# A fitted model's guesses for materials that may not exist

When B0.6Nb0.4O1.9/4H-SiC is calculated with ML-r2SCAN with hybrid band edges (remark: a learned potential made the glass; this method failed a lab check), the conduction-edge offset (B0.6Nb0.4O1.9 relative to 4H-SiC) is 0.4 eV.
When Si0.8Ga0.2O1.9/Ga2AsSb is calculated with ML-r2SCAN with hybrid band edges (remark: a learned potential made the glass; this method failed a lab check), the conduction-edge offset (Si0.8Ga0.2O1.9 relative to Ga2AsSb) is 3.2 eV.
When La0.6Sc0.4O1.09N0.27/monolayer WS2 is calculated with ML-r2SCAN with hybrid band edges (remark: a learned potential made the glass; this method failed a lab check), the conduction-edge offset (La0.6Sc0.4O1.09N0.27 relative to WS2) is 2.7 eV.
We ran ML-r2SCAN with hybrid band edges on Al0.7Ti0.3O1.2N0.3/Ge (remark: a learned potential made the glass; this method failed a lab check) and found that its conduction-edge offset (Al0.7Ti0.3O1.2N0.3 relative to Ge) is 1.6 eV.